Estimates, from a fitted model

# ML-estimated surface electron affinity [electron volts]; ML-estimated high-frequency dielectric constant; ML-estimated band gap [electron-volts]
SnH6NCl3O, 2.80, 3.16, 3.80
Zr3Ag4Hg2I20, 4.43, 5.3, 1.85
Cs2B2S7, 1.86, 3.65, 3.16
CH6OCoCl3, 3.74, 2.71, 3.58
C3Ga7N3, 3.84, 6.8, 1.61
K3EuCl5, 2.21, 2.37, 3.60
CsAg (Pm-3m, no. 221), 1.73, 5.8, 2.34
InP2Br9, 3.75, 4.26, 2.94
Li3TlBr4, 1.96, 3.48, 4.37
C0.8N0.2, 2.76, 4.51, 3.22
Sn0.95Ge0.05Se, 4.03, 16.9, 0.85
ZrBr2.79I0.31, 4.52, 7.4, 0.94
Er0.0292In0.9438Te, 4.24, 14.4, 0.51
Mg0.01Zn0.99S, 3.77, 5.1, 3.67
Cs3GaCl6, 1.41, 2.58, 5.42
BaGa2HgTe5, 4.16, 8.5, 1.25
Pt0.5723Pd0.3977S2, 4.95, 14.7, 0.76
GaAgSnSe4, 5.07, 7.4, 1.57
K3Yb3GeS8, 3.51, 4.44, 2.38
CsPdCl3, 4.01, 3.50, 2.19
SnH5CI3P0.4N1.6, 3.83, 4.30, 1.65
C0.99O0.01H5N2SnBr3 (Pm-3m, no. 221), 3.71, 3.48, 2.56
CdHg4C6Se6Br4N6, 3.49, 4.29, 2.90
AgZn1.5Sr0.5AlSe4, 3.75, 5.7, 2.31